Machine-learning estimates for materials that may not exist (not calculations).

ML-r2SCAN gives a V<sub>3</sub>Pt/amorphous Al<sub>2</sub>O<sub>3</sub> gate stack (remark: a learned potential made the glass) a work of adhesion W<sub>ad</sub> for rigid separation of 2.51 J/m2.
ML-r2SCAN predicts that W<sub>2</sub>O<sub>5</sub>Br<sub>2</sub> (C2/m) (remark: without LO-TO splitting) has a top zone-centre optical mode of 969 1/cm.
ML-r²SCAN and r²SCAN+rVV10 gives CeInSiS4 (Fm-3m) a total (electronic + ionic) dielectric constant of 17.9.
ML-r2SCAN gives a crystalline IrTa/amorphous Al<sub>2</sub>O<sub>3</sub> gate stack, interfacial oxygen 4.5 nm⁻² (remark: a learned potential made the glass) a work of adhesion W<sub>ad</sub> for rigid separation of 2.82 J/m2.
ML-HSE06 gives YNbO4 (C2/c) a high-frequency dielectric constant ε<sub>∞</sub> of 4.25.
ML-r2SCAN predicts that a pair of Rh_Ir and Ir_Rh antisite defects in IrRhSe<sub>6</sub> (P-1) (charge: 0) has a formation energy of a close antisite pair of 0.18 eV.
ML-r2SCAN gives NbSr<sub>3</sub>NaO<sub>6</sub> (R-3c) a r2SCAN electronic dielectric constant of 3.75.
ML-r2SCAN predicts that the (131) surface of AgH24C16N11O7 (Cm) has a surface energy per unit area of 0.11 J/m2.
ML-r²SCAN+U predicts that MoCo<sub>2</sub>CsCl<sub>4</sub>F<sub>4</sub> (P2<sub>1</sub>/c) has a hole effective mass m<sub>p</sub>* of 12.3 m0.
ML-r²SCAN+rVV10 gives PdNa<sub>2</sub>Br<sub>4</sub> (I4/mmm) a hole effective mass m<sub>p</sub>* of 2.89 m0.
ML-r2SCAN predicts that Al<sub>2</sub>Ga<sub>3</sub>Si<sub>2</sub>Ir<sub>2</sub>Pt<sub>2</sub> (R3m) has a shear modulus G of 46.1 GPa.
ML-HSE06 predicts that a SnHfO<sub>4</sub>(1 0 0) slab (Cmmm) (from the bulk band edges) has an ionization potential of 8.73 eV.
ML-r2SCAN predicts that a neutral vacant strontium site (Va<sub>Sr</sub>) in NiSr<sub>2</sub>Si (Amm2) (Sr-rich growth conditions) has a formation energy E<sub>f</sub> of 1.81 eV.
ML-HSE06, on the structure from r²SCAN+U gives Ca2NiNb2O8 (Imm2) an ε<sub>∞</sub> (HSE06) of 4.26.
ML-r²SCAN+rVV10 gives amorphous Al53Si33Hf14 oxynitride with 23% N (remark: a learned potential made the glass) an E of 148 GPa.
ML-HSE06+SOC gives GaSb/Al0.75Ga0.25As0.0625Sb0.9375 on In0.375Al0.625Sb(001) (remark: this method failed a lab check) a conduction band offset (Al<sub>0.75</sub>Ga<sub>0.25</sub>As<sub>0.0625</sub>Sb<sub>0.9375</sub> relative to GaSb) of 0.55 eV.